Surrogate-model predictions

compound  theory  remark  work of separation [J/m²]
I4/mmm MoSi2(101) on Cmcm TiSi2(021)  estimated r2SCAN+rVV10  -  2.78
Y₂BiO₂(001) with a Hf₂Te(001) overlayer  estimated r2SCAN+rVV10  -  1.51
Ti₂InN(0001) with a PtSb(101̄0) overlayer  estimated r2SCAN+rVV10  -  3.5
Al₂TiO₅(010) with a GaF₃(101̄4) overlayer  estimated r2SCAN+rVV10  -  1.48
Sn(100) with a TiRe(110) overlayer  estimated r2SCAN+rVV10  -  3.51
P-6m2 ZrTe(10-11) on Pnma NiSi(001)  estimated r2SCAN+rVV10  -  2.6
R3m NiS(10-11) on P63/mmc Tc(0001)  estimated r2SCAN+rVV10  -  3.06
Al(110) with a NbTe₄(100) overlayer  estimated r2SCAN+rVV10  -  0.76
Hf(0001) on W5Si3(101) (W5Si3 structure)  estimated r2SCAN+rVV10  this method has passed no lab check, and failed one on pairs that react  4.52
P4/mmm BaNb4O6(001) on Fd-3m C(111)  estimated r2SCAN+rVV10  this method failed a lab check: work of separation  3.12
I41/amd Mo2N(101) on R-3m KLuS2(10-14)  estimated r2SCAN+rVV10  this method failed a lab check: work of separation  1.24
Ca₃SnO(100) with a TiN(100) overlayer  estimated r2SCAN+rVV10  this method failed a lab check: work of separation  0.74
ε-GaSe(0001) with a TbMg(111) overlayer  estimated r2SCAN+rVV10  this method failed a lab check: work of separation  1.6
SiC(111)A [F4̄3m] with a Cu₂ZnSiTe₄(103) overlayer  estimated r2SCAN+rVV10  -  1.85
Ca₂PI(0001) with a Si(111) overlayer  estimated r2SCAN+rVV10  -  0.7
TaRu(110) with a Ni(110) overlayer  estimated r2SCAN+rVV10  -  5.17
Si(100) with a NdHg(111) overlayer  estimated r2SCAN+rVV10  this method failed a lab check: work of separation  2.53
Nb₂C(100) with a Ti₂GaN(0001) overlayer  estimated r2SCAN+rVV10  -  3.61
YAlO₃(100) with a CaCN₂(011̄2) overlayer  estimated r2SCAN+rVV10  -  1.64
SrGa₄(112) with an Ir₄Si₅(001) overlayer  estimated r2SCAN+rVV10  -  2.34
tetragonal HfO₂(100) with a BeSiN₂(010) overlayer  estimated r2SCAN+rVV10  -  1.99
PbSe(111) with a Zr₂Se(010) overlayer  estimated r2SCAN+rVV10  this method failed a lab check: work of separation  1.61
WO₃(001) with a MgSc₂S₄(100) overlayer  estimated r2SCAN+rVV10  -  1.09
ZnF₂(110) with a ZrN(100) overlayer  estimated r2SCAN+rVV10  this method failed a lab check: work of separation  1.49